MgPd5Al4 (No. 123) was studied in ML-r²SCAN, where its elastic stiffness constant C12 equals 133 GPa.
Within ML-r²SCAN, BaSrNiWO6 (No. 8) is found to have an IR intensity of the most intense mode of 1498 km/mol.